Surrogate-model predictions for real and hypothetical materials

Q: What does ML-r²SCAN+rVV10 give for Al$_{2}$TeSe$_{2}$ in I4$_{1}$md?
A: The m$_{e}$* in the ab plane is 0.45 mₑ.

Q: What does ML-r²SCAN+rVV10 give for NaAgAt2 in P3m1?
A: The m$_{e}$* in the ab plane is 0.164 mₑ.

Task: estimate the ML-r²SCAN result for KBiO$_{3}$ in R$\bar{3}$.
Answer: m$_{e}$* in the ab plane 0.42 mₑ

Task: estimate the ML-r²SCAN+rVV10 result for Ca$_{8}$As$_{5}$Cl in I$\bar{4}$.
Answer: m$_{e}$* in the ab plane 1.63 mₑ